We used a machine-learned model to estimate what the named method would give for every value below; these are not calculations or measurements. Some random noise has been added.

The ML-predicted r2SCAN+rVV10 relaxed separation work for an overlayer of Zn(0001) on Ti-ended 211 MAX-type Ti2AlC(0001) with 0.78 ML of S at the buried interface (remark: this method has passed no lab check, and failed one on pairs that react) is about 1.0 J/m².
If you need the relaxed separation work (lower of the values for leaving the impurity on the film or on the substrate) for Pd(111) bonded to baddeleyite-type ZrO2(111) with O at 1/2 monolayer coverage in between (remark: not checked against measurements), ML-predicted r2SCAN gives 0.7 J/m².
We report the ML-predicted r2SCAN+rVV10 relaxed separation work (lower of the values for leaving the impurity on the film or on the substrate) for TiSi2(111) (C54 structure) covered first with 1.29 ML of S and then with Ce(111) (remark: this method has passed no lab check, and failed one on pairs that react) as 0.7 J/m2.
When the RuAl(110)-on-α-MoB-type MoB(112) interface carrying Cl at 10.4 atoms per nm² (remark: this method has passed no lab check, and failed one on pairs that react) is treated with ML-predicted r2SCAN+rVV10, the film-substrate work of separation (including relaxation, with the impurity remaining on the surface where it is more stable) is 0.8 J/m².
Modelling a film of Cd(0001) on HfO2(001) (tetragonal zirconia structure) with Cr at 0.92 monolayer coverage at the interface (remark: this method failed a lab check: a work of adhesion's change between two substrates) with ML-predicted r2SCAN+rVV10, one finds that the interfacial work of separation (both surfaces relaxed, impurity retained by the one that binds it more strongly) is 1.7 J/m².
When Cu(111) in contact with Hf-ended aluminium diboride-type HfB2(0001) across an interface containing 10.5 Mn atoms per square nanometre (remark: this method has passed no lab check, and failed one on pairs that react) is treated with ML-predicted r2SCAN+rVV10, the separation energy per unit area (after relaxation, impurity kept on the side that minimizes the energy) is 3.6 J/m².
This section concerns NiAl(110) deposited over 11.8 atoms/nm² of P on N-ended ε-Fe2N-type Ta2N(-12-11) (remark: this method has passed no lab check, and failed one on pairs that react), whose relaxed work of separation (impurity left on the energetically preferred surface) in ML-predicted r2SCAN+rVV10 is about 2.13 J/m².
ML-predicted r2SCAN predicts the relaxed adhesion energy (work per area to split the interface, minimized over which surface keeps the impurity) for Ga(010)/Sr-ended cubic perovskite-type SrVO3(001) with an amount of N equivalent to 1.12 ML between film and substrate (remark: not checked against measurements) to be about 0.08 J/m2.
Using ML-predicted r2SCAN, we find that the relaxed work of separation (cost per unit area of detaching the film, with the impurity on the more favourable face) for the K(110)/TaN(110) (rock salt structure) interface after the addition of 0.83 ML of Zr (remark: not checked against measurements) is 0.5 J/m².
Note that the ML-predicted r2SCAN+rVV10 work of separation for the interface between Mg(0001) and CrB-type YSi(010) containing O at 1.09 monolayer coverage (remark: this method has passed no lab check, and failed one on pairs that react) is about 1.27 J/m².
When the Pt(001)/matlockite-type BiOCl(001) junction incorporating a sheet density of 5.3e14 H atoms per cm² (remark: this method failed a lab check: a work of adhesion's change between two substrates) is treated with ML-predicted r2SCAN+rVV10, the interfacial work of separation (both surfaces relaxed, impurity retained by the one that binds it more strongly) is about 0.32 J/m2.
The ML-predicted r2SCAN+rVV10 relaxed interfacial work of separation for the In(101)/Al-ended AlB2(0001) (aluminium diboride structure) interface with S at 0.86 monolayer coverage (remark: this method has passed no lab check, and failed one on pairs that react) is about 0.4 J/m².
Based on ML-predicted r2SCAN, the relaxed film-substrate work of separation for Au(001) in contact with spinel-type MgGa2O4(001) across an interface containing N impurities at 2.9e14 cm⁻² (remark: not checked against measurements) is estimated at 0.3 J/m².
The entry for polar orthorhombic hafnia-type HfO2(210) coated with RuAl(110), with 4.4 F atoms per square nanometre at the boundary (remark: this method failed a lab check: a work of adhesion's change between two substrates) records the ML-predicted r2SCAN+rVV10 work of separation as about 1.40 J/m².
Within ML-predicted r2SCAN+rVV10, the work of adhesion (energy per area to part the interface into relaxed surfaces, leaving the impurity where the energy is lower) for an overlayer of In(101) on LiNbO3(11-20) (lithium niobate structure) with a sheet density of 3.7e14 Cl atoms per cm² at the buried interface (remark: this method failed a lab check: a work of adhesion's change between two substrates) comes to 0.7 J/m².
